Estimates from a network trained on simulations (not simulated directly)

NbSc₂Al₂ in I4/mmm, No. 139
functional: ML-r2SCAN
plasmonic quality −ε1/ε2 at 633 nm: 0.05

Ni₃₆GeRh₃ in Fm-3m, No. 225
functional: ML-r2SCAN
plasmonic quality −ε1/ε2 at 633 nm: 0.56

Sc₄Co₃Ag in P4/mmm, No. 123
functional: ML-r2SCAN
plasmonic quality −ε1/ε2 at 633 nm: 0.01

Pd₇Ga₂Sn in I4/mmm, No. 139
functional: ML-r2SCAN
plasmonic quality −ε1/ε2 at 633 nm: 0.36

Ni₃Au₄La in P4/mmm, No. 123
functional: ML-r2SCAN
plasmonic quality −ε1/ε2 at 633 nm: 0.20

MnPd₄GaP in P4/mmm, No. 123
functional: ML-r2SCAN
plasmonic quality −ε1/ε2 at 633 nm: 0.13

YNiRuPt₂ in I-4m2, No. 119
functional: ML-r2SCAN
plasmonic quality −ε1/ε2 at 633 nm: 0.16

Ba₄Sr₂Mg₁₈Al₂In in P6/mmm, No. 191
functional: ML-r2SCAN
plasmonic quality −ε1/ε2 at 633 nm: 0.79

NiCo in R-3m, No. 166
functional: ML-r2SCAN
plasmonic quality −ε1/ε2 at 633 nm: 0.48

La₂NiPd₄Sb₃ in C2, No. 5
functional: ML-r2SCAN
plasmonic quality −ε1/ε2 at 633 nm: 0.09

Mn₃Zn₁₅Co₄Sn₅Rh₁₂ in C2, No. 5
functional: ML-r2SCAN
plasmonic quality −ε1/ε2 at 633 nm: 0.13

ErGa₆ in P4/nbm, No. 125
functional: ML-r2SCAN
plasmonic quality −ε1/ε2 at 633 nm: 0.06